Estimated by a model fitted to DFT

formula & method & remark & work of separation [J/m2] \\
\hline
Sn (100)/MoSi₂ (101) stack & ML-r²SCAN+rVV10 & this method has passed no lab check, and failed one on pairs that react & 1.67 \\
P21/c Pt5Se4(001) on Fd-3m LaRh2(110) & ML-r²SCAN+rVV10 & - & 2.52 \\
Al₃Sc (111)/quartz-structured SiO₂ (0001) stack & ML-r²SCAN+rVV10 & this method failed a lab check: a work of adhesion's change between two substrates & 0.3 \\
Bi (01-12)/Ta₅Si₃ (211) junction & ML-r²SCAN+rVV10 & - & 2 \\